All values below are estimates from a machine-learned model of what the named method would give, not calculations or measurements. Some random noise has been added.

The binding energy (cost of moving the two defects far apart, all species neutral) obtained with ML-HSE06 for the Ni_i defect paired with substitutional Si on the N site at nearest-neighbour distance in bulk hexagonal BN is about 4.0 eV.
Going by ML-HSE06, the neutral-state binding energy for the Ag_Sn substitutional defect directly beside the O vacancy in SnO2 (P42/mnm) should be 3.63 eV.
Estimated segregation energy (dopant energy at the best interface site minus that inside the semiconductor) for one Co atom in an interstitial position at the interface of W (bcc) on Si(110) (remark: an idealized interface) (ML-r2SCAN): -2.0 eV.
With ML-HSE06, the interstitial-to-cluster binding energy for the Hf interstitial bound to the TeV complex in Si (remark: all defects neutral) is 3.47 eV.
The ML-r2SCAN data give the interfacial work of separation for the interface between Pb(111) and B-ended aluminium diboride-type TaB2(0001) containing Mn at 2.7 atoms per nm² (remark: not checked against measurements) as 1.5 J/m2.
ML-r2SCAN+rVV10 interfacial work of separation (both surfaces relaxed, impurity retained by the one that binds it more strongly) for a layer of Cr(110) on a substrate of rock salt-type VC(110) with 2/3 ML of C sandwiched between them (remark: this method has passed no lab check, and failed one on pairs that react): 3.3 J/m2.
Next is a film of Co(0001) on ZrO2(001) (tetragonal zirconia structure) with a sheet density of 7.0e14 Al atoms per cm² at the interface (remark: this method failed a lab check: a work of adhesion's change between two substrates), where ML-r2SCAN+rVV10 puts the relaxed separation work (lower of the values for leaving the impurity on the film or on the substrate) at 1.3 J/m².
At the ML-HSE06 level, the binding energy (separated minus paired, all defects neutral) for SiGe (F-43m) with substitutional S on the Ge site sitting right next to vanadium at a site normally held by Ge is 1.10 eV.
We report the ML-r2SCAN+rVV10 work of separation (relaxed, with the impurity staying on whichever surface gives the lower energy) for Tl(0001) on B-ended aluminium diboride-type TaB2(0001) with S at 0.86 monolayer coverage trapped beneath the film (remark: this method has passed no lab check, and failed one on pairs that react) as about 0.7 J/m2.
If ML-r2SCAN+rVV10 is used for a layer of Au(111) on a substrate of pseudobrookite-type Ta3N5(011) with F at a coverage of 0.93 ML sandwiched between them (remark: this method failed its lab check), the resulting impurity-modified work of separation is about 0.9 J/m2.
At the ML-HSE06 level, the defect-pair binding energy (all species neutral, positive for attraction) for a single P atom replacing O and the Pt_Si substitutional defect on neighbouring sites in zircon, ZrSiO4 is 3.8 eV.
The short answer is that the ML-r2SCAN+rVV10 relaxed work of adhesion for the Au(111)/rutile-type RuO2(101) interface with an amount of Mg equivalent to 0.54 ML (remark: this method has passed no lab check, and failed one on pairs that react) is about 1.9 J/m2.
The table lists the ML-r2SCAN+rVV10 work of separation (relaxed separated slabs minus the joined interface, per unit area, with the impurity on its preferred side) for a layer of Ru(0001) on a substrate of B-ended ScB2(11-21) (aluminium diboride structure) with 1.2e15 atoms/cm² of Mg sandwiched between them (remark: this method has passed no lab check, and failed one on pairs that react) as 2.8 J/m².
This section concerns the La-on-Ge substitution and the Na_Ge substitutional defect in adjacent positions in the germanium lattice, whose binding energy (cost of moving the two defects far apart, all species neutral) in ML-HSE06 is about 2.6 eV.
At the ML-HSE06 level, the defect-defect binding energy for the 1NN complex of a single As atom replacing Ge with Cr at an interstitial site in Ge (Fd-3m) (remark: all defects neutral) is 0.3 eV.
The ML-r2SCAN prediction for the segregation energy (final minus initial energy as the dopant leaves the semiconductor interior for the best interface site) of the B interstitial sitting between the Ga film and the SiGe(001) surface (remark: an idealized interface) is -3.4 eV.
The ML-r2SCAN number for the interfacial work of separation (both surfaces relaxed, impurity retained by the one that binds it more strongly) of a layer of W(110) on a substrate of Mn5Si3-type Ti5Si3(10-10) with 5.9 atoms/nm² of Cr sandwiched between them (remark: not checked against measurements) is about 4.0 J/m2.
Within ML-r2SCAN+rVV10, the relaxed work of adhesion for rutile-type IrO2(110) coated with Al3Sc(111), with P impurities at 1.3e15 cm⁻² at the boundary (remark: this method has passed no lab check, and failed one on pairs that react) comes to 1.7 J/m².
